crystal & method & remark & W$_{sep}$ [J/m^2] \\
\hline
SrPd$_2$ (111) (Fd$\bar{3}$m) deposited on MoO$_2$ (100) (P2$_1$/c), lattice match 3 & ML-r2SCAN+rVV10 & this method failed a lab check & 1.78 \\
AgAlTe$_2$ (110) (I$\bar{4}$2d) deposited on HfS$_2$ (0001) (P$\bar{3}$m1) & ML-r2SCAN+rVV10 & this method failed a lab check & 0.17 \\
Ga$_2$AsP (100) (P$\bar{4}$m2) [zincblende (110)] deposited on AlP (110) (F$\bar{4}$3m), lattice match 4 & ML-r2SCAN+rVV10 & this method failed a lab check & 2.19 \\
I4/m Nb5Te4(100) on Fddd RuAl2(111), fit 2 & ML-r2SCAN+rVV10 & this method failed a lab check & 0.95 \\
Cmcm VB(010) on Pnma Sb2S3(100) & ML-r2SCAN+rVV10 & this method failed a lab check & 3.10 \\
ZrSi$_2$ (021) (Cmcm) deposited on AgAlSe$_2$ (101) (I$\bar{4}$2d) & ML-r2SCAN+rVV10 & this method failed a lab check & 1.03 \\
P21/m MoTe2(001) on P4/nmm Bi2OS2(001), fit 2 & ML-r2SCAN+rVV10 & this method failed a lab check & 0.35 \\
Fm-3m HfO2(111) on Pm-3m K3AuO(110) & ML-r2SCAN+rVV10 & this method failed a lab check & 0.33 \\
In (101) (I4/mmm) deposited on Ga$_2$Se$_3$ (010) (Cc) & ML-r2SCAN+rVV10 & this method failed a lab check & 0.59 \\
ZnTe (110) (F$\bar{4}$3m) deposited on LaYO$_3$ (100) (Pnma) & ML-r2SCAN+rVV10 & this method failed a lab check & 1.01 \\
TaRu (110) (P4/mmm) deposited on Ta$_5$B$_6$ (111) (Cmmm) & ML-r2SCAN+rVV10 & this method failed a lab check & 5.15 \\
Ni$_3$C (10$\bar{1}$4) (R$\bar{3}$c) deposited on ScS (100) (Fm$\bar{3}$m) & ML-r2SCAN+rVV10 & this method failed a lab check & 2.59 \\
Na (100) (Im$\bar{3}$m) deposited on BaO (100) (Fm$\bar{3}$m) & ML-r2SCAN+rVV10 & this method failed a lab check & 0.32 \\
Cmcm BaPd(010) on Im-3m Cr(111) & ML-r2SCAN+rVV10 & this method failed a lab check & 1.73 \\
P4/nmm SrTiN2(001) on I4/mmm CaO2(001) & ML-r2SCAN+rVV10 & this method failed a lab check & 0.73 \\
TiRu (100) (Pm$\bar{3}$m) deposited on SnSe (010) (Cmcm) & ML-r2SCAN+rVV10 & this method failed a lab check & 2.67 \\
P63/mmc MoS2(0001) on P63mc MgTe(11-20), fit 2 & ML-r2SCAN+rVV10 & this method failed a lab check & 0.21 \\
FeCo (110) (Pm$\bar{3}$m) deposited on TiSi$_2$ (111) (Fddd) & ML-r2SCAN+rVV10 & this method failed a lab check & 3.51 \\
CuSbS$_2$ (001) (Pnma) deposited on W (110) (Im$\bar{3}$m), lattice match 2 & ML-r2SCAN+rVV10 & this method failed a lab check & 2.78 \\
ZnTe (110) (F$\bar{4}$3m) deposited on Ba$_2$Bi$_2$O$_5$ (100) (P2$_1$/c) & ML-r2SCAN+rVV10 & this method failed a lab check & 0.54 \\
As$_2$Te$_3$ (201) (C2/m) deposited on Si$_3$Ge (112) (P$\bar{4}$m2) [diamond structure (110)] & ML-r2SCAN+rVV10 & this method failed a lab check & 1.06 \\
Hf$_2$Ge (101) (I4/mcm) deposited on Tm$_2$O$_2$S (0001) (P$\bar{3}$m1) & ML-r2SCAN+rVV10 & this method failed a lab check & 1.54 \\
La$_2$O$_2$S (01$\bar{1}$1) (P$\bar{3}$m1) deposited on DyCl$_3$ (021) (Cmcm) & ML-r2SCAN+rVV10 & this method failed a lab check & 0.50 \\
MoN (10$\bar{1}$0) (P6$_3$mc) deposited on Ca$_3$PN (100) (Pm$\bar{3}$m) & ML-r2SCAN+rVV10 & this method failed a lab check & 2.13 \\